Estimates, from a fitted model

Columns: ML-estimated thermal conductivity [W/(m K)]; ML-estimated Debye temperature [K]; ML-estimated formation enthalpy [eV atom⁻¹]
Pnma DyCdSe2Br: 1.0 179 -1.5
Cu2 Ge1 O3: 2.6 319 -1.2
Sc0.3Yb1.7Si2O7: 4.0 508 -3.5
F7 Mg2 Tl1: 3.0 366 -3.1
Tl7Bi3Se6S2: 0.33 126 -0.36
Al1.2Yb0.8Si2O7: 5.4 610 -3.4
B1 Na1 Se2: 2.3 185 -0.63
CsPb2Cl4.5Br0.5: 0.31 133 -1.5